Calculated results with some random noise added

Crystal	Symmetry	System	Functional	Remark	Result
monoclinic HfO2	P21/c	nearest-neighbor pair of the O vacancy and substitutional C on the O sublattice	approximate HSE06	-	charge-neutral pair binding energy 3.91 eV
cubic GaAs	-	nearest-neighbour pair of one Te atom in place of a host As atom and the As_Ga substitutional defect	approximate HSE06	-	energy released by the reaction As_Ga(0) + Te_As(+1) → As_Ga–Te_As(+1) 0.92 eV
α-GaN	-	single H interstitial as a nearest neighbour of the C-on-Ga substitution	approximate HSE06	-	binding energy associated with C_Ga(+1) + H_i(+1) → C_Ga–H_i(+2) 1.73 eV
4H-silicon carbide	-	vanadium-for-Si substitution paired with a S-for-C substitution	approximate HSE	-	Eb (S_C (q = +1) + vanadium_Si (q = -1) -> (S_C-vanadium_Si) (q = 0), isolated defects minus complex) 1.5 eV
bixbyite Y2O3	-	1NN complex of one H atom in an interstitial position with Ge substituting for Y	approximate HSE06	some electrons of Ge_Y–H_i(-4) may be the host's own; some electrons of Ge_Y(-3) may be the host's own	Fermi-level-dependent binding energy at the conduction band's bottom -0.63 eV
α-quartz SiO2	-	Mg at a site normally held by Si next to C at a site normally held by O	approximate HSE06	the host may rearrange around Mg_Si(0)	neutral-state association energy 4.52 eV
monoclinic ZrO2	P21/c	Ca_Zr substitution next to Ti on the Zr site	approximate HSE06	the host may rearrange around Ca_Zr–Ti_Zr(+1); a lower state of Ca_Zr–Ti_Zr(+1) may be missing; the host may rearrange around Ca_Zr(0)	stabilization energy of the pair in Ca_Zr(0) + Ti_Zr(+1) → Ca_Zr–Ti_Zr(+1) 0.64 eV
zinc-blende CdTe	F-43m	nearest-neighbour configuration of the Cd vacancy and Cl at a site normally held by Te	approximate HSE06	-	charge-neutral pair binding energy 1.12 eV
diamond cubic Si	Fd-3m	nearest-neighbour pair of one O atom in an interstitial position and the H_i defect	approximate HSE06	-	E_B (neutral) 0.11 eV
wurtzite AlN	-	one Ga atom in place of a host Al atom paired with an extra H atom between lattice sites at nearest-neighbour distance	approximate HSE06	-	binding energy associated with Ga_Al(0) + H_i(-1) → Ga_Al–H_i(-1) -0.28 eV
hexagonal BN	-	substitutional C on the B site with N on the B sublattice as its nearest neighbour	approximate HSE06	some electrons of C_B–N_B(-2) may be the host's own; the host may rearrange around N_B(-1)	pair binding energy at total charge -2 1.32 eV
β-Ga2O3	-	first-neighbour pair formed by interstitial H and substitutional Ti on the Ga site	approximate HSE06	-	binding energy (positive if they attract) (Ti_Ga(+1) + H_i(+1) → Ti_Ga–H_i(+2)) -0.76 eV